These calculated values have been blurred a little, so none is exact

- polar orthorhombic HfO2 in Pca2_1, interstitial iron (Fe_i) diffusion, triply positive, unpaired electrons: 1: approximate r2SCAN (remark: If the spin changes on the way, to 5 unpaired electrons, the barrier in r2SCAN could be as low as 2.20 eV; If the spin changes on the way, to 5 unpaired electrons, the barrier in HSE06 could be as low as 2.04 eV; If the spin changes on the way, to 3 unpaired electrons, the barrier in r2SCAN in the smaller cell could be as low as 2.30 eV) migration barrier (along [0 0 1]) 3.09 eV
- wurtzite ZnO in P6_3mc, interstitial sodium (Na_i) diffusion, singly positive: approximate HSE06 migration barrier (within the (0 0 1) plane) 1.26 eV
- α-quartz SiO2 in P3_221, interstitial copper (Cu_i) diffusion, singly positive: approximate HSE06 migration barrier (along [0 0 1]) 0.28 eV
- monoclinic ZrO2 in P2_1/c, migration of the In_Zr–V_Zr pair, net charge -5: approximate HSE06 (remark: The guest and the vacancy have formal charges of one sign, so they may repel, and be kept together only by the definition) migration barrier (along [0 0 1]) 2.63 eV
- zinc-blende GaAs in F-43m, migration of the P_As–V_As pair, singly negative: approximate r2SCAN migration barrier (in all three dimensions) 2.05 eV
- cuprite Cu2O in Pn-3m, interstitial iron (Fe_i) diffusion, singly positive, unpaired electrons: 3: approximate r2SCAN (remark: The search reached its limit of time before it had tried every likely hop, so a lower path is likelier than usual; The lowest form's or the saddle's largest moves, in the smaller cell and then in HSE06, add up to over 0.8 Å, so HSE06's value is less sure) migration barrier (in all three dimensions) 0.57 eV
- TiC in Fm-3m, Cr migration by the vacancy mechanism, rock-salt, on Ti's site, paired with a vacancy of Ti: approximate r2SCAN (remark: The search reached its limit of time before it had tried every likely hop, so a lower path is likelier than usual; The C atoms round a vacancy of Ti can bond to each other in many ways, of which a search meets only some) migration barrier (in all three dimensions) 6.95 eV
- fluorite-type NiSi2 in Fm-3m, interstitial hydrogen (H_i) diffusion: approximate r2SCAN (remark: The final single points moved r2SCAN's barrier by +0.24 eV, so it depends on the k-points, or on which electronic state a run finds) migration barrier (in all three dimensions) 0.26 eV
- β-Ga2O3 in C2/m, migration of the Zn_Ga–V_Ga pair, net charge -4: approximate HSE06 (remark: The guest and the vacancy have formal charges of one sign, so they may repel, and be kept together only by the definition) migration barrier (along [0 0 1]) 2.01 eV
- BeO in P63mc, La migration by the interstitial mechanism, wurtzite, charge +3: approximate HSE06 migration barrier (in all three dimensions) 2.84 eV
- corundum Al2O3 in R-3c, migration of the Mg_Al–V_Al pair, net charge -4: approximate HSE06 (remark: 1 of the search's elastic bands or relaxations gave no result, which could hide a lower path; The guest and the vacancy have formal charges of one sign, so they may repel, and be kept together only by the definition) migration barrier (within the (0 0 1) plane) 2.47 eV
- GaN in P63mc, B migration by the interstitial mechanism, wurtzite, charge +1: approximate HSE06 migration barrier (within the (0 0 1) plane) 1.08 eV
- zinc-blende GaP in F-43m, interstitial zinc (Zn_i) diffusion, net charge 0: approximate HSE06 migration barrier (in all three dimensions) 1.66 eV
- fluorite-type CoSi2 in Fm-3m, migration of the Sn_Co–V_Co pair: approximate r2SCAN (remark: In r2SCAN the search met a form with two or more host atoms on other elements' sites, 1.5 eV under the path's top) migration barrier (in all three dimensions) 2.77 eV
- fcc Cu in Fm-3m, migration of the Pd_Cu–V_Cu pair: approximate r2SCAN migration barrier (in all three dimensions) 1.18 eV
- hexagonal La2O3 in P-3m1, interstitial phosphorus (P_i) diffusion, net charge +5: approximate HSE06 (remark: The lowest form's or the saddle's largest moves, in the smaller cell and then in HSE06, add up to over 0.8 Å, so HSE06's value is less sure) migration barrier (within the (0 0 1) plane) 2.46 eV
- InGaAs2 in P-4m2, Pt migration by the interstitial mechanism, ordered zinc-blende, charge +1, unpaired electrons: 1: approximate r2SCAN (remark: The search reached its limit of time before it had tried every likely hop, so a lower path is likelier than usual) migration barrier (at least along [1 -1 0]) 0.57 eV
- 4H-SiC in P6_3mc, interstitial tantalum (Ta_i) diffusion, net charge 0, unpaired electrons: 1: approximate HSE06 migration barrier (within the (0 0 1) plane) 1.85 eV
- zinc-blende ZnS in F-43m, interstitial boron (B_i) diffusion, triply positive: approximate HSE06 migration barrier (in all three dimensions) 1.2 eV
- rhombohedral YOF in R-3m, interstitial zinc (Zn_i) diffusion, doubly positive: approximate HSE06 migration barrier (within the (0 0 1) plane) 2.63 eV
- bixbyite Y2O3 in Ia-3, interstitial vanadium diffusion, doubly positive, unpaired electrons: 3: approximate r2SCAN migration barrier (in all three dimensions) 2.14 eV
- rhombohedral AlLaO3 in R-3c, interstitial manganese (Mn_i) diffusion, net charge 0, unpaired electrons: 1: approximate HSE06 migration barrier (along [1 2 -1]) 2.28 eV
- zinc-blende ZnTe in F-43m, interstitial manganese (Mn_i) diffusion, singly positive, unpaired electrons: 4: approximate r2SCAN migration barrier (in all three dimensions) 0.83 eV
- WC-type TaN in P-6m2, migration of the Au_Ta–V_Ta pair: approximate r2SCAN migration barrier (within the (0 0 1) plane) 2.56 eV